Rough figures, taken from calculations and perturbed at random.

Approximate HSE06 puts the association energy ((B(Si)–Mn(i))^0 from B(Si)^- + Mn(i)^+, energy released on pairing) for a Mn(i)-B(Si) pair in diamond cubic Si (Fd-3m, cubic) at 0.4 eV.
Here the energy for Ga-site substitution in the seventh GaAs atomic plane with respect to the main interfacial site for zinc sitting on gallium or indium sites where the In0.25Ga0.75As layer meets the underlying GaAs(001) (1.56×10¹⁴ per cm²) is given by approximate r2SCAN as 0.12 eV.
Applied to In migration by the vacancy mechanism in Al2O3 (C2/m, θ-phase, on Al's site, paired with a vacancy of Al, charge -3), approximate r2SCAN gives the energy barrier for migration along [0 1 0] as 2.22 eV.
For the segregation energy from bulk GaAs of boron sitting on aluminum or gallium sites where the AlAs layer meets the underlying GaAs(001) (0.78×10¹⁴ per cm²), approximate r2SCAN yields about 0.0 eV.
Our approximate HSE06 estimate of the E_CBM - E(-/3-) for a Hf(Al)-Ga(Al) pair in α-Al2O3 (remark: some electrons of Ga_Al–Hf_Al(-3) may be the host's own) is about 0.68 eV.
The value we adopt for the approximate r2SCAN energy of segregation from the silicon interior to the interface of Mg_Ge or Mg_Si at the interface between Si and the Si0.75Ge0.25(001) substrate (0.83×10¹⁴ per cm²) (remark: the alloy is an ordered stand-in) is about -0.28 eV.
